Machine-learning estimates, not calculations

Formula	Method	Remark	W_sep [J m-2]
perovskite calcium stannate (001) covered by orthorhombic calcium titanate (001)	estimated r2SCAN+rVV10	-	2.99
I-4 Ti3Ge(101) on Pm-3m SrTl(111)	estimated r2SCAN+rVV10	-	1.9
tetragonal BaNb₄O₆(001) covered by monoclinic Ir₄Si₅(001)	estimated r2SCAN+rVV10	-	1.74
hexagonal tantalum disilicide (0001) covered by α-Pt₂Si(101)	estimated r2SCAN+rVV10	-	3.49
bcc lithium(110) covered by face-centered cubic silver(100)	estimated r2SCAN+rVV10	-	1.96
P213 PtAl(110) on P4132 Nb3Al2C(110)	estimated r2SCAN+rVV10	-	4.26
cubic HfRu(111) covered by WC-type zirconium monotelluride (101̄0)	estimated r2SCAN+rVV10	-	2.3
P63/mmc Ti(0001) on I-42m Cu2CdSnTe4(101)	estimated r2SCAN+rVV10	this method failed a lab check: work of separation	2.84